Provenance: each value below was estimated by a machine-learned model emulating the named method, and none was calculated or measured. Some random noise has been added.

Question: For one Mn atom in an interstitial position trapped by the In3V complex in diamond-cubic Ge (Fd3̄m, no. 227), what is the trapping energy (energy released when the neutral cluster binds one more neutral interstitial) in estimated HSE06 hybrid DFT? Answer: 1.83 eV.
Question: For the Sc$_\text{Ge}$-Ga$_\text{Ge}$ complex in zincblende Si$_{0.5}$Ge$_{0.5}$ (ordered alloy), what is the binding energy (> 0 is attractive) for neutral pair from neutral constituents in estimated HSE06 hybrid DFT? Answer: 0.8 eV.
With the estimated HSE06 hybrid DFT functional, the binding energy (positive if they attract) (between neutral defects) for a scandium–cobalt defect pair (Sc_{Si}–Co_{i}) in zinc-blende GeSi (No. 216, alloy in an ordered configuration) works out to 1.1 eV.
Estimated HSE06 hybrid DFT puts the association energy (positive if bound) for neutral pair from neutral constituents for a Sn–Nb defect pair (SnGe–NbGe) in diamond-cubic germanium (Fd-3m, cubic) at 0.3 eV.
The stepwise interstitial binding energy that estimated HSE06 hybrid DFT assigns to a single F interstitial added to the P2V cluster in α-germanium (remark: all defects neutral) is about 1.9 eV.
Based on estimated HSE06 hybrid DFT, the binding energy of the complex (neutral defects, positive if bound) for an yttrium-for-silicon substitution paired with a cobalt-for-silicon substitution in zinc blende SiGe (F-43m, ordered arrangement of the alloy atoms) is estimated at about 1.00 eV.
Property: binding energy of the complex (isolated defects minus complex) for neutral pair from neutral constituents; system: the Na interstitial adjacent to a vanadium substitutional on Si in zinc-blende Si$_{0.5}$Ge$_{0.5}$ (long-range-ordered alloy); estimated HSE06 hybrid DFT value: 0.81 eV.
The table lists the estimated HSE06 hybrid DFT pairing energy (neutral pair from neutral constituents, positive if bound) for Br on Ge's site next to Cr on Ge's site in diamond-cubic Ge (Fd-3m) as 1.9 eV.
Going by estimated HSE06 hybrid DFT, the binding energy (positive if they attract) (between neutral defects) for P on Si's site next to Zr on Ge's site in zinc-blende SiGe (F-43m, an ordered alloy) should be 1.6 eV.
As for a sulfur–oxygen defect pair (S_{i}–O_{i}) in zinc-blende SiGe (F-43m, alloy with ordered site occupancy), the pair binding energy (neutral defects, positive means attraction) with estimated HSE06 hybrid DFT comes out at 1.1 eV.
When the Sr_Si–W_Ge pair in zinc-blende SiGe (compositionally ordered alloy) is treated with estimated HSE06 hybrid DFT, the pairing energy for neutral pair from neutral constituents (> 0 is attractive) is about 2.1 eV.
With the estimated HSE06 hybrid DFT functional, the interstitial binding energy (relative to the existing neutral cluster and a distant neutral interstitial, positive if bound) for diamond cubic Si (Fd-3m) containing interstitial F attached to a complex of one vacancy and three C on adjoining lattice sites works out to about 3.74 eV.
What does estimated HSE06 hybrid DFT give for the pairing energy for neutral defects (energy released on pairing) of a substitutional Ba dopant next to Cl at an interstitial site in Si-I? 2.31 eV.
At the estimated HSE06 hybrid DFT level, the binding energy (positive if they attract) (between neutral defects) for a defect pair of N in an interstitial position and Si-site Sc in zinc-blende Si₀.₅Ge₀.₅ (an ordered alloy) is about 1.4 eV.
If you need the binding energy Eb (neutral pair from neutral constituents, positive if bound) for Ga_{Ge}-W_{i} in zinc-blende Si0.5Ge0.5 (F-43m, cubic, long-range-ordered alloy), estimated HSE06 hybrid DFT gives about 1.5 eV.
